Estimates, from a fitted model

For each compound: ML-estimated C12 [GPa]; ML-estimated bulk modulus [gigapascals]; ML-estimated thermal conductivity [W/(m K)]; ML-estimated highest phonon frequency [cm⁻¹]
BaBrCl | 19.2, 32, 1.0, 174
InCl3 | 9.8, 13, 1.7, 309